Surrogate-model predictions

Ti₃Al (0001)/PdCoO₂ (011̄5) junction / ML-predicted r2SCAN+rVV10 / separation work: 5.03 J/m²
ZrSi₂ (001)/CdO (100) junction / ML-predicted r2SCAN+rVV10 (remark: this method failed a lab check: work of separation) / separation work: 1.76 J/m²
LaGa₂ (101̄2)/HfB₂ (101̄1) junction / ML-predicted r2SCAN+rVV10 / separation work: 2.33 J/m²
Nb(110) on Na2O(111) (antifluorite structure) / ML-predicted r2SCAN+rVV10 (remark: this method failed a lab check: a work of adhesion's change between two substrates) / ideal work of separation (W_sep): 0.41 J/m²
YGa₂ (0001)/AgAlTe₂ (110) junction / ML-predicted r2SCAN+rVV10 (remark: this method failed a lab check: work of separation) / separation work: 1.81 J/m²
TiSb₂ (112)/MnPt (101) junction / ML-predicted r2SCAN+rVV10 / separation work: 2.4 J/m²
SrO₂ (001)/Bi₂Al₄O₉ (001) junction / ML-predicted r2SCAN+rVV10 / separation work: 0.41 J/m²
Ag (100)/NbGa₃ (112) junction / ML-predicted r2SCAN+rVV10 / separation work: 2.09 J/m²